Estimates, from a fitted model

ML-estimated heat conductivity [W/(m K)]:
Cu0.88Ag0.1In0.85As0.15Te2, 1.65
Al1 Na1 S8 Si3, 1.27
La3 O12 Y5, 3.78
As2 Bi1 O8 Sm1, 1.94
B2 V5 (space group #15), 41.5
Ce1 Ga1 O10 Ta1 Te2, 1.61
RbFeW2O8 (space group C2/c), 2.35
Ni1 Sb3 Sn2, 24.9
Si2.78Ge0.22N3.71O0.22, 22.4
Cd2 F7 Rb3, 1.88
As1 Ba1 F1 Mn1 S3 (space group #129), 1.08
ScMg2Sb2, 3.81
Ga1 In1 Mg1 Te4, 1.52
Te4 Tl2 Zn1, 0.67
ZnC0.95Ge0.05O3, 2.98
Ag1 Ho1 Se2 (space group #4), 0.86
Fe1.9Mg0.1SiO4, 2.96
Nd0.03Yb0.97VO4, 4.13
Ce4 Si3 Te12, 0.80
Ga3 K3 O13 Sn1 Ti3, 1.63
O1 Tl1, 1.95
As4 Cd3 O14 Rb2, 1.92
Sb18 Ti11, 3.64
Ca1.004Mg0.982Fe0.011Pd0.0006Si0.0024C2O6, 5.6
ZrTlPd (space group F-43m), 4.84
BaGeS3, 1.07
Ba4 Hf3 S10, 1.02
Cu1 La5 Te8, 0.84
SrS3, 1.80
Mo2 Na2 O7, 2.18
Au1 Te2 V1, 1.37
B3 O10 Sr4 Y1 (space group #8), 1.60